Throughout this document, values are a machine-learned model's estimates of what the named functional would produce, not calculations or measurements. Some random noise has been added.

Using surrogate r2SCAN, we find that the impurity-modified work of separation for the Pt(001)/PtCoO2(11-20) (delafossite structure) junction incorporating 0.45 ML of Ti (remark: not checked against measurements) is 2.53 J/m².
Method: surrogate r2SCAN+rVV10; property: relaxed adhesion energy (work per area to split the interface, minimized over which surface keeps the impurity); structure: the Pt(001)/monoclinic tungsten trioxide-type WO3(010) boundary decorated with B at a dose of 1.3e15 cm^-2 (remark: this method failed a lab check: a work of adhesion's change between two substrates); value: about 1.0 J/m².
For an interface holding a sheet density of 9.6e14 S atoms per cm² between In(101) and rock salt-type NaF(001) (remark: not checked against measurements), the surrogate r2SCAN work of separation (relaxed separated slabs minus the joined interface, per unit area, with the impurity on its preferred side) is 0.2 J/m2.
Note on an interface holding 7.9 atoms/nm² of S between Pd(111) and polar orthorhombic hafnia-type HfO2(210) (remark: this method failed a lab check: a work of adhesion's change between two substrates): relaxed work of separation with surrogate r2SCAN+rVV10 is 0.74 J/m².
The surrogate r2SCAN relaxed separation energy per unit area for Sn(100)/C-ended WC(0001) (tungsten carbide structure) with C at a coverage of 1.15 ML between film and substrate (remark: not checked against measurements) is about 0.3 J/m².
Going by surrogate r2SCAN, the relaxed work of adhesion for HfC(001) (rock salt structure) coated with W(110), with 5.8e14 H atoms per square centimetre at the boundary (remark: not checked against measurements) should be 2.2 J/m2.
Property: work of adhesion (energy per area to part the interface into relaxed surfaces, leaving the impurity where the energy is lower); system: Au(001) on In2O3(110) (bixbyite structure) with 8.3 atoms/nm² of B trapped beneath the film (remark: this method failed a lab check: a work of adhesion's change between two substrates); surrogate r2SCAN+rVV10 value: 1.30 J/m2.
Within the surrogate r2SCAN approximation, the film-substrate work of separation (including relaxation, with the impurity remaining on the surface where it is more stable) for the Na(110)/Sc2O3(110) (bixbyite structure) stack with 0.42 ML of B between the layers (remark: not checked against measurements) takes the value 0.5 J/m2.
When Cu(001) on MoB(112) (α-MoB structure) with B at 14.3 atoms per nm² between them (remark: not checked against measurements) is treated with surrogate r2SCAN, the relaxed work of separation is 2.8 J/m2.
Modelling Bi(0001) on Ta2C(01-12) (anti-CdI2 structure) with S at an areal density of 6.6 nm^-2 trapped beneath the film (remark: not checked against measurements) with surrogate r2SCAN, one finds that the impurity-modified work of separation is 0.0 J/m2.
The entry for Cu(111) on TiSi-ended Mn5Si3-type Ti5Si3(0001) with 10.5 atoms of Zr per square nanometre trapped beneath the film (remark: this method has passed no lab check, and failed one on pairs that react) records the surrogate r2SCAN+rVV10 work of adhesion (energy per area to part the interface into relaxed surfaces, leaving the impurity where the energy is lower) as 3.38 J/m2.
Q: What is the surrogate r2SCAN+rVV10 interfacial work of separation for an overlayer of Cd(0001) on M′-fergusonite-type YTaO4(-111) with 1.1e15 F atoms per square centimetre at the buried interface (remark: this method failed a lab check: a work of adhesion's change between two substrates)? A: 1.1 J/m².
Checked the surrogate r2SCAN+rVV10 relaxed work of separation (impurity left on the energetically preferred surface) for an interface holding Cl at a coverage of 1/4 ML between Pt(001) and Li2O(110) (antifluorite structure) (remark: this method failed a lab check: a work of adhesion's change between two substrates) and got about 0.90 J/m².
We consider the W(110)/S-ended 211 MAX-type Ti2SC(0001) interface with Cl impurities at 4.5e14 cm⁻² (remark: this method has passed no lab check, and failed one on pairs that react), for which the surrogate r2SCAN+rVV10 work of separation after relaxation is about 0.7 J/m2.
Within surrogate r2SCAN, the relaxed interfacial work of separation for the Sr(111)/N-ended ε-Fe2N-type Ta2N(-12-11) interface after the addition of 11.8 S atoms per square nanometre (remark: not checked against measurements) comes to 0.97 J/m2.
The interfacial work of separation for the Ir(111)/Ta2C(0001) (anti-CdI2 structure) junction incorporating an amount of O equivalent to 0.56 ML (remark: not checked against measurements), according to surrogate r2SCAN, is 1.0 J/m2.
